Machine-learning estimates, not calculations

We ran ML-r2SCAN+rVV10 on BaZnOS(010) [Cmcm]/CaH2(011) [Pnma] and found that its ideal work of separation is 0.53 J/m2. We ran ML-r2SCAN+rVV10 on Ti-ended Ti5Si3(10−11) covered by RuAl(110) (remark: this method has passed no lab check, and failed one on pairs that react) and found that its ideal work of separation is 4.11 J/m2. When MnIr(110) [P4/mmm]/Tl2PtCl6(111) [Fm-3m] is calculated with ML-r2SCAN+rVV10 (remark: this method failed a lab check: work of separation), the ideal work of separation is 1.41 J/m2. We ran ML-r2SCAN+rVV10 on Fm-3m Co(111) on Pm-3m YbIn(110) and found that its ideal work of separation is 2.7 J/m2. When P213 CoSi(100) on Fm-3m PbS(100) is calculated with ML-r2SCAN+rVV10 (remark: this method failed a lab check: work of separation), the ideal work of separation is 1.46 J/m2. When Pm-3m ZrRh3(111) on P4/nmm ThOS(001) is calculated with ML-r2SCAN+rVV10 (remark: this method failed a lab check: work of separation), the ideal work of separation is 2.12 J/m2. We ran ML-r2SCAN+rVV10 on Pm-3m YPd3(111) on Pm-3m SrHg(110) and found that its ideal work of separation is 2.02 J/m2. When Pm-3m CoGa(111) on Fm-3m Co2MnGa(111) is calculated with ML-r2SCAN+rVV10, the ideal work of separation is 5.66 J/m2. When TiSi(110) [Pnma]/V2C(110) [Pbcn] is calculated with ML-r2SCAN+rVV10, the ideal work of separation is 4.81 J/m2. When WTe2(001) [Pmn2_1]/SrWO4(101) [I4_1/a] is calculated with ML-r2SCAN+rVV10 (remark: this method failed a lab check: work of separation), the ideal work of separation is 0.3 J/m2. We ran ML-r2SCAN+rVV10 on LaSe(100) [Fm-3m]/SrTiN2(001) [P4/nmm] (remark: this method failed a lab check: work of separation) and found that its ideal work of separation is 0.56 J/m2. When ThNi2(10-10) [P6/mmm]/IrO2(100) [P4_2/mnm] is calculated with ML-r2SCAN+rVV10, the ideal work of separation is 4.56 J/m2.